According to ML-r²SCAN, the (0 1 0) surface plane of NbZr₂O₂N₃ (Cmcm) has a surface energy σ of 1.14 J/m^2. At the ML-r²SCAN level, the (2 0 1) surface plane of Sr₃LaP₃ (P2₁3) shows a surface energy σ of 0.87 J/m^2. At the ML-r²SCAN level, the (1 0 0) surface plane of Ag₈Ga₃ (P2₁/m) shows a surface energy σ of 0.86 J/m^2. At the ML-r²SCAN level, the (2 1 0) surface plane of Fe₂Si (Pnma) shows a surface energy σ of 1.91 J/m^2. According to ML-r²SCAN, the (1 1 0) surface plane of Li₂Ag₈Mn₅Mg₅S₂₀ (I4̄) has a surface energy σ of 0.49 J/m^2. According to ML-r²SCAN, the (1 1 0) surface plane of CaTaAl₃Si₃ (P4̄m2) has a surface energy σ of 1.06 J/m^2. According to ML-r2SCAN+rVV10, the (001) surface of SrAu2O4 (I41/a) has a surface energy σ of 1.73 J/m^2. According to ML-r2SCAN+rVV10, the (3 0 1) surface plane of CaAgCuCl₄ (Pm) has a surface energy σ of 0.32 J/m^2. According to ML-r²SCAN, the (1 0 0) surface plane of AgInV₂O₇ (P2₁/c) has a surface energy σ of 0.58 J/m^2. At the ML-GGA-PBEsol level, the (1 0 0) surface plane of NiPd₂Mn (P4/mmm) shows a surface energy σ of 2.12 J/m^2. According to ML-r²SCAN, the (1̄ 2 1) surface plane of Cs₂Rb₄O (P1) has a surface energy σ of 0.05 J/m^2. At the ML-r²SCAN level, the (1 1 0) surface plane of Ba₃CaSb₂O₉ (P1̄) shows a surface energy σ of 1.07 J/m^2.